Machine-learned estimates follow: all values approximate what the named method would give, and none is a calculation or measurement. Some random noise has been added.

This section concerns the silver-lithium pair (Ag_Si–Li_i) in zincblende Si0.5Ge0.5 (atomically ordered alloy), whose E_bind (neutral pair from neutral constituents, energy cost of separating the pair) in ML-predicted HSE06 is 1.6 eV.
ML-predicted HSE06 puts the binding energy Eb (neutral defects, positive if bound) for Na on a lattice site neighboring Ni on a lattice site in Si at 1.64 eV.
At the ML-predicted HSE06 level, the incremental binding energy (separate cluster and interstitial minus the combined complex, all neutral) for an interstitial Pd atom trapped by a single C2V defect in diamond-cubic Ge (Fd-3m) is 3.6 eV.
For the C2SbV complex in diamond-cubic Ge, the total binding energy (energy released on assembling the neutral cluster from isolated neutral defects) expected from ML-predicted HSE06 is 1.7 eV.
Question: For the complex formed when the Pt_i defect joins a dopant-vacancy complex of composition MgV in germanium (Ge), what is the interstitial detachment energy (cost of moving the added interstitial far from the cluster, all species neutral) in ML-predicted HSE06? Answer: 2.7 eV.
The ML-predicted HSE06 functional places the binding energy (positive if they attract) (between neutral defects) for the Be–Br complex (BeGe–BrSi) in zinc blende SiGe (F4̄3m, ordered alloy) at 2.4 eV.
For diamond cubic Si (Fd-3m, #227) containing a single Pt interstitial attached to a complex of one vacancy and two C on adjoining lattice sites (remark: all defects neutral), the stepwise interstitial binding energy at the ML-predicted HSE06 level of theory is 4.17 eV.
Within the ML-predicted HSE06 approximation, the association energy (neutral defects, positive if bound) for the complex formed by Pt at the Si position and Sb at the Si position (Pt_Si–Sb_Si) in zincblende Si₀.₅Ge₀.₅ (long-range-ordered alloy) takes the value about 1.3 eV.
For Mo on Ge's site next to interstitial Zr in diamond-cubic Ge (Fd-3m), we find the ML-predicted HSE06 binding energy (positive if they attract) (between neutral defects) to be about 1.86 eV.
Q: What is the ML-predicted HSE06 binding energy (neutral defects, isolated defects minus complex) for F on Si's site next to N on Si's site in zinc-blende SiGe (F-43m, an ordered alloy)? A: 1.2 eV.
What does ML-predicted HSE06 give for the binding energy E$_{b}$ (neutral defects, energy released on pairing) of interstitial Ni next to interstitial O in diamond-cubic Ge (Fd-3m)? 0.6 eV.
ML-predicted HSE06 | the H_Si-Nb_Si complex in zinc-blende Si0.5Ge0.5 (an ordered alloy) | binding energy of the complex for neutral defects (isolated defects minus complex) | about 2.10 eV
As for Li at an interstitial site added to a vacant site bordered by three Sn in substitutional positions in diamond-cubic germanium (Fd-3m, #227), the attachment energy (one extra neutral interstitial joining a neutral cluster, positive if bound) with ML-predicted HSE06 comes out at about 0.96 eV.
For Ge containing Mo at an interstitial site attached to a dopant-vacancy complex of composition PV (remark: all defects neutral), the ML-predicted HSE06 stepwise interstitial binding energy is 3.06 eV.
